These calculated values have been blurred a little, so none is exact

monoclinic HfO2 [P21/c], nearest-neighbour configuration of the W-on-Hf substitution and Si substituting for Hf
functional: approximate HSE06
complex binding energy for total charge -2: 0.18 eV